These calculated values have been blurred a little, so none is exact

When Sc on Hf's site next to Sc on Hf's site in monoclinic HfO2 (P21/c) is calculated with approximate hybrid DFT (HSE06), the complex binding energy for EF at midgap (> 0 is attractive) is -0.22 eV.